BaCa5Se6 (barium calcium selenide) (space group #12) by ML-HSE06 hybrid DFT -> double refraction 0.002
CuIn3P2S2 (space group P-4m2), at 300 K by ML-r2SCAN meta-GGA -> ω at 90% κ_ph accumulation 78 1/cm